Properties predicted by machine learning for known or invented materials (not simulated directly).

Compound  Space group  System  Method  Remark  (-/0) charge transition level above the VBM [eV]
orthorhombic GeSe2  Fdd2, #43  substitutional nitrogen impurity at the selenium site  ML-HSE06  further charges may be stable  0.84
orthorhombic Ag2CdSiTe2Se2  Fmm2, #42  substitutional lithium impurity at the cadmium site  ML-r2SCAN+rVV10 with HSE06 band edges  further charges may be stable  0.04
monoclinic SiAs  C2/m, #12  substitutional carbon impurity at the arsenic site  ML-r2SCAN+rVV10 with HSE06 band edges  further charges may be stable  0.32
orthorhombic Sr3Sb4  Fdd2, #43  substitutional carbon impurity at the antimony site  ML-r2SCAN+rVV10 with HSE06 band edges  further charges may be stable  0.65
monoclinic Ba3AsH13C15N4  P21, #4  arsenic vacancy  ML-DD-RSH-CAM  further charges may be stable  4.09
orthorhombic ScYN2  Pmc21, #26  substitutional europium impurity at the yttrium site  ML-HSE06  further charges may be stable  1.61
rhombohedral AlSi2AsTe6  R3, #146  silicon vacancy  ML-DD-RSH-CAM  further charges may be stable  0.54
monoclinic LuNbO4  P2/c, #13  native niobium interstitial  ML-DD-RSH-CAM  further charges may be stable  4.85